Machine-learning estimates, not calculations

At the ML-estimated HSE06 hybrid DFT level, the N–vacancy pair moving on the O sublattice in polar orthorhombic HfO$_{2}$ (3+ charge state) shows a migration barrier of 1.25 eV.